Estimates, from a fitted model

BaSi6Se8 is known to have a room-temperature ML-estimated longitudinal sound velocity of 3.31 km/s.